# A fitted model's guesses for materials that may not exist

We ran ML-r²SCAN+D3 on amorphous Te43As18S14Se14Ge11 (remark: a learned potential made the glass) and found that its energy of formation per atom is 0.00 eV per atom.
When Nd4As3Te (No. 65) is calculated with ML-r2SCAN, the resistivity ρ at 300 K is 22.8 μΩ·cm.
When a (101) slab of scandium aluminum silicide (ScAlSi) (No. 62) is calculated with ML-r2SCAN, the surface energy γ is 1.25 J m-2.
We ran ML-r2SCAN on a neutral Ta vacancy defect in LaTaO4 (lanthanum tantalate) (No. 30) (Ta-rich) and found that its defect formation energy is 15.31 eV.
When Co55B38Nb7 glass is calculated with ML-r2SCAN (remark: a learned potential made the glass; the modulus is about 15% above a fully relaxed glass's), the elastic modulus is 225 GPa.
When CuGaS2(101) with a BaO(100) overlayer, lattice match 2 is calculated with ML-r²SCAN+rVV10 (remark: this method failed a lab check), the interfacial work of separation is 0.64 J m-2.
When I41/amd TiO2(112) on I-42d CuInSe2(110) is calculated with ML-r²SCAN+rVV10 (remark: this method failed a lab check), the interfacial work of separation is 0.50 J m-2.
We ran ML-r²SCAN+rVV10 on amorphous Y2O3-Al2O3 (molar ratio 68:32) (remark: a learned potential made the glass) and found that its elastic modulus is 117 GPa.
We ran ML-r²SCAN+rVV10 with HSE06 band edges on monolayer phosphorene on AuAl2(111) (remark: this method failed a lab check) and found that its n-type Schottky barrier height is 0.42 eV.
When the (110) surface of ZrHf2C3 (P4/nmm) is calculated with ML-r2SCAN, the E_vac − E_F is 4.13 eV.
We ran ML-r2SCAN on a (111) slab of calcium magnesium cobalt hydride (CaMgCoH6) (No. 129) and found that its surface energy γ is 0.62 J m-2.
When P-1 Ca2V2O7(001) on F-43m ZnSe(100), fit 2 is calculated with ML-r²SCAN+rVV10 (remark: this method failed a lab check), the interfacial work of separation is 0.62 J m-2.
We ran ML-r²SCAN+rVV10 on the Rh(100)/single-layer ZrNCl contact and found that its unrelaxed work of separation W_sep is 0.54 J m-2.
We ran ML-r2SCAN on intermetallic ScRuPtRh (No. 47) and found that its shear modulus is 104 GPa.
We ran ML-r²SCAN+rVV10 on Cu8Mg4Ge3RuTe8Se8 (Imm2) and found that its predicted band gap is 0.12 eV.
We ran ML-r²SCAN+rVV10 with HSE06 band edges on the BaMoO4(101)/Ge2Sb2Te5(0001) heterojunction and found that its valence band offset ΔE_v (positive if lower in Ge2Sb2Te5) is -2.33 eV.
We ran ML-r²SCAN+U on lead zinc molybdenum oxide (Pb2ZnMoO6) (No. 146) and found that its formation energy per atom is -1.67 eV per atom.
When Sm2Te11Mo6Se4 (C2/m) is calculated with ML-r²SCAN+rVV10, the formation energy per atom is -0.67 eV per atom.
We ran ML-r2SCAN on Sc2AgGa2 (C2/m) and found that its shear modulus is 47.1 GPa.
When intermetallic HoMn2 (No. 141) is calculated with ML-r2SCAN (remark: 4f levels left out), the predicted band gap is 0.00 eV.
When cesium potassium tin bromide (CsK3Sn2Br8) (No. 1) is calculated with ML-r2SCAN, the predicted band gap is 3.06 eV.
When sodium lutetium strontium sulfide (NaLuSr6S8) (No. 71) is calculated with ML-r2SCAN, the isotropic average of the lattice thermal conductivity tensor at 300 K without isotopic disorder (phonon Boltzmann equation, r2SCAN meta-GGA) is 5.8 W/mK.
We ran ML-r2SCAN on Ga2SrGeO6 (No. 15) and found that its m_e* is 0.39 m₀.
We ran an ML model of the study of adsorption in HSE06 (starting from r²SCAN's structures) on a (130) slab of zirconium silver silicide (Zr2AgSi) (No. 63) and found that its H adsorption energy (HSE06) is -1.05 eV.
We ran ML-r²SCAN+U+rVV10 on a learned potential's paths on migration of the Cl vacancy in ZnCl2 (zinc dichloride) (No. 166) (ion charge: -1, path: the easiest) and found that its migration barrier E_m is 0.68 eV.
We ran ML-optB86b-vdW on Y8Sb2Te7S (Cmcm) and found that its predicted band gap is 0.00 eV.
When silver calcium neodymium fluoride (AgCaNdF6) (No. 143) is calculated with ML-r2SCAN, the shear modulus is 36.1 GPa.
We ran ML-r²SCAN with HSE06 band edges on F on S's site in CuZn2GaS4 (I-42m) (in the growth that favours it most) (remark: further charges may be stable) and found that its ΔH_f (E_F = E_VBM + E_g/2) is 1.58 eV.
When Al6ON5Cl (Cc) is calculated with ML-HSE06, the predicted band gap is 4.44 eV.
When MnP2N3 (No. 71) is calculated with ML-r2SCAN, the bulk elastic modulus is 198 GPa.
When MgTa2O6 (magnesium tantalate) (No. 5) is calculated with ML-PBEsol, the bulk elastic modulus is 127 GPa.
We ran ML-r2SCAN on intermetallic ZrTiRh (No. 74) and found that its bulk elastic modulus is 161 GPa.